# Learned estimates of DFT results for possibly hypothetical materials (not simulated directly)

When Ni(001) on top of Ta$_2$O$_5$(111) is calculated with ML-r2SCAN+rVV10 with HSE06 band edges, the φ$_{Bn}$ is 1.1 eV.